This document contains no calculations or measurements, only machine-learned estimates of what each named method would give. Some random noise has been added.

For the H_i-F_O complex in ferroelectric orthorhombic hafnium oxide, the pairing energy for neutral pair from neutral constituents (positive = bound) expected from ML-estimated HSE06 hybrid DFT is 0.3 eV.
For reference, the ML-estimated r2SCAN meta-GGA interfacial segregation energy for an interstitial Al atom at the Si(111) face beneath a layer of IrO2 (remark: an idealized interface) is -4.2 eV.
For the Mo adatom and one Sb atom in place of a host S atom side by side in MoS2 monolayer (remark: all defects neutral), the pair binding energy expected from ML-estimated HSE06 hybrid DFT is about 1.34 eV.
This section concerns the defect in germanium made by adding an extra Ag atom between lattice sites to the vacancy-dopant cluster Mg4V (remark: all defects neutral), whose binding energy of the added interstitial in ML-estimated HSE06 hybrid DFT is about 3.3 eV.
If ML-estimated HSE06 hybrid DFT is used for Mn on Ge's site next to Mo on Ge's site in diamond-cubic Ge (Fd-3m), the resulting binding energy (positive if they attract) (between neutral defects) is 1.68 eV.
The ML-estimated r2SCAN meta-GGA prediction for the dopant segregation energy (positive if the dopant prefers the semiconductor interior to every interface site) of a substitutional N atom at the interface of BaGe on Si(111) (remark: an idealized interface) is about -2.6 eV.
Based on ML-estimated HSE06 hybrid DFT, the association energy (positive = bound) for neutral pair from neutral constituents for a pair made of a missing lanthanum atom and aluminum-site manganese in rhombohedral perovskite LaAlO3 is estimated at 0.66 eV.
Density functional theory with ML-estimated r2SCAN meta-GGA puts the relaxed separation energy per unit area for a film of Ni(111) on RuO2(110) (rutile structure) with 2.6 B atoms per square nanometre at the interface (remark: not checked against measurements) at 1.9 J m-2.
With the ML-estimated HSE06 hybrid DFT functional, the binding energy (positive if they attract) (between neutral defects) for the (F_Se–Oᵢ) defect complex in zinc-blende ZnSe works out to 3.4 eV.
For a system consisting of a substitutional C atom sitting between the ErSi (CrB type) film and the SiGe(001) surface (remark: an idealized interface), the ML-estimated r2SCAN meta-GGA bulk-to-interface segregation energy is -1.4 eV.
The pair binding energy obtained with ML-estimated HSE06 hybrid DFT for substitutional Pd on the W site immediately neighbouring an adsorbed O atom in WS2 monolayer (remark: all defects neutral) is about 1.35 eV.
In the ML-estimated r2SCAN meta-GGA description of the Co interstitial at the interface between NiGa and SiGe(001) (remark: an idealized interface), the segregation energy (negative when the best interface site is more stable than a site inside the semiconductor) is about -2.10 eV.
This section concerns a Ta substitutional complexed with interstitial Ru in Si, whose binding energy of the complex (energy cost of separating the pair) for neutral defects in ML-estimated HSE06 hybrid DFT is 1.9 eV.
Density functional theory with ML-estimated r2SCAN meta-GGA puts the relaxed work of adhesion for Re(0001) on TiO2(101) (rutile structure) with an amount of O equivalent to 0.73 ML between them (remark: not checked against measurements) at about 0.0 J m-2.
